* monoclinic NaLu(SO4)2 (010) [P2_1/c], from the bulk band edges: ML-HSE06 ionization energy 8.92 eV